Approximate values from a learned model for real and hypothetical materials:

| crystal | space group | case | functional | remark | result |
|---|---|---|---|---|---|
| tetragonal Pd₁₅Mn₄Sc | P4/mmm | - | ML-r2SCAN | - | states at the Fermi level 0.75 per eV per atom |
| monoclinic Tl₃ScRb₂K₂Cl₁₂ | P2₁/c | - | ML-r²SCAN+rVV10 shifted to the HSE06 gap | - | Abbe number 14.3 |
| orthorhombic InZn₅Pt₆ | Immm | - | ML-r2SCAN | - | daylight through a 10 nm film 33.1 % |
| orthorhombic Nb₂Ra₄O₉ | Cmcm | - | ML-r2SCAN | - | strongest infrared line 349 cm-1 |
| amorphous Mn60Ta25Si15 | - | - | ML-r2SCAN | a learned potential made the glass | mean coordination 12.2 |
| monoclinic CrAlNd₂O₆ | C2/m | 300 K | ML-r²SCAN+U | - | median free path (heat carriers) 24.4 nm |
| Ba3AlN3 | P63/m | - | ML-r²SCAN + spin-orbit coupling | - | valence spin splitting coefficient α 0.0000 eV Å |
| orthorhombic NiNa₂O₂ | Ibam | - | ML-r2SCAN | - | magnon bandwidth 31 meV |
| monoclinic AuPd₃CuFe | P2₁/m | - | ML-r2SCAN | - | cohesive energy 4.19 eV/atom |
| hexagonal Sn₃In₂RhSc₃ | P6̄2m | - | ML-r2SCAN | - | Debye temperature 244 K |
| cubic BeCd₃Te₄ | P4̄3m | point defect Teᵢ, at the allowed chemical potentials that minimize its formation energy | ML-r²SCAN+rVV10 with HSE06 band edges | further charges may be stable | formation energy with Fermi level at valence band top (charge +1) 1.35 eV |
| hexagonal AlN (101̄0) on a cubic Si (111) substrate | - | - | ML-r²SCAN+rVV10 with HSE06 band edges | - | conduction offset (film less substrate) 1.77 eV |
| triclinic SnMg₈Ge₇As₁₂P₄ | P1 | - | ML-r²SCANh | - | volume 24.2 Å³/atom |
| monoclinic AgAcTe₂ | P2₁/c | - | ML-r²SCAN+rVV10 | - | elastic constant (C13) 33 GPa |
| cubic YbSrH₃O₄ | P4̄3m | - | ML-r²SCANh, of the electrons alone, at long wavelengths | - | birefringence 0.007 |
| P42/mnm Ti2N(110) on P-62m TaN(11-20) | - | - | ML-r²SCAN+rVV10 | - | contact potential -2.34 eV |